{"formula": "amorphous molybdenum-phosphorus-carbon (74 at.% Mo, 17 at.% P and 9 at.% C)", "xc": "ML-r2SCAN", "remark": "a learned potential made the glass; the modulus is about 15% above a fully relaxed glass's", "E-modulus [GPa]": 196}
{"formula": "HfMn3Cu2", "sg": "Amm2", "xc": "ML-r2SCAN+rVV10", "estimated band gap E_g [eV]": 0.00}
{"formula": "Y3Mg3Pt2Au", "sg": "P-62m", "xc": "ML-r2SCAN", "modulus of rigidity [GPa]": 25.3}
{"formula": "Ba3PdNb2O9", "sg": "P-3m1", "xc": "ML-r2SCAN", "m_h* [m_e]": 1.49}
{"formula": "FeNi2SnN", "sg": "I4mm", "xc": "ML-r2SCAN", "modulus of rigidity [GPa]": 57}
{"formula": "Cd6AlRu2O12", "sg": "C2/m", "xc": "ML-r2SCAN", "remark": "without LO-TO splitting", "maximum zone-center phonon frequency (no LO-TO splitting) [cm-1]": 719}
{"formula": "gallium nitride (10-10) with a NbRh overlayer", "xc": "ML-r2SCAN", "interfacial energy [J/m2]": 1.06}
{"formula": "R-3m TlErS2(0001) on Fm-3m Na2Te(110)", "xc": "ML-r2SCAN+rVV10 with HSE06 band edges", "remark": "4f levels left out", "hole barrier from TlErS2 into Na2Te [eV]": 0.92}
{"formula": "ThB2", "sg": "P6/mmm", "xc": "ML-r2SCAN", "modulus of rigidity [GPa]": 148}
{"formula": "K4Tl2Se3", "sg": "P21/c", "xc": "ML-r2SCAN+rVV10", "K_0 [GPa]": 18.6}
{"formula": "film of amorphous Ta0.6Be0.4O1.9 on gallium nitride", "xc": "ML-r2SCAN with hybrid band edges", "remark": "a learned potential made the glass; this method failed a lab check", "ΔE_c (Ta0.6Be0.4O1.9 minus GaN) [eV]": 1.53}
{"formula": "ordered Ga0.25Sc0.75N", "sg": "Cm", "case": "(11-1) surface", "xc": "ML-r2SCAN", "ionization energy [eV]": 4.32}
{"formula": "ZnIn26O27", "sg": "F-43m", "case": "neutral vacant oxygen site, oxygen chemical potential at its upper limit", "xc": "ML-r2SCAN", "E_form [eV]": 2.94}
{"formula": "Ti3AlC2 on β-Ga2O3(100)", "xc": "ML-r2SCAN", "interfacial energy [J/m2]": -3.65}
{"formula": "Th4InSi9H2Rh4", "sg": "P63/mmc", "case": "(10-12) surface", "xc": "ML-r2SCAN", "hydrogen adsorption energy calculated with the r²SCAN functional [eV]": -0.53}
{"formula": "C16H10BrN3O2Zn", "sg": "P21/m", "xc": "ML-r2SCAN+rVV10", "E_f [eV/atom]": -0.13}
{"formula": "KScH2As2O8", "sg": "C2/c", "xc": "ML-r2SCAN", "E_f [eV/atom]": -1.90}
{"formula": "Ca4Pd", "sg": "I4/mmm", "case": "(110) surface", "xc": "ML-r2SCAN", "work function [eV]": 2.78}
{"formula": "CdZnTe2", "sg": "I-42d", "case": "(110) surface", "xc": "ML-r2SCAN+rVV10", "ionization energy [eV]": 5.50}
{"formula": "Cs4WS5", "sg": "I4mm", "xc": "ML-r2SCAN", "direction-averaged phonon thermal conductivity of the isotopically pure crystal at 300 K from the Boltzmann transport equation with r2SCAN [W m⁻¹ K⁻¹]": 0.38}
{"formula": "C22H8F8I4", "sg": "P-1", "xc": "ML-HSE06", "estimated band gap E_g [eV]": 3.74}
{"formula": "Ti3Sb", "sg": "I-4", "case": "(100) surface", "xc": "ML-r2SCAN", "work function [eV]": 3.69}
{"formula": "amorphous GeZnO3 on monolayer MoS2", "xc": "ML-r2SCAN with hybrid band edges", "remark": "a learned potential made the glass; this method failed a lab check", "ΔE_c (GeZnO3 minus MoS2) [eV]": 0.57}
{"formula": "TiGe", "sg": "Cmcm", "case": "(023) surface", "xc": "ML-r2SCAN", "nitrogen adsorption energy calculated with the r²SCAN functional [eV]": -0.89}